Machine-learning estimates, not calculations

We ran estimated HSE06 on a Te–Mo defect pair (Te_O–Mo_Hf) in monoclinic HfO2 (remark: shallow levels aren't counted) and found that its (-/0) defect level above the top of the valence band is 4.32 eV.